Machine-learning estimates, not calculations

- monoclinic HfO2, Mo substituting for Hf paired with a Ta atom occupying a Hf site: ML-HSE06 stabilization energy of the pair in Mo_Hf(-1) + Ta_Hf(-1) → Mo_Hf–Ta_Hf(-2) 0 eV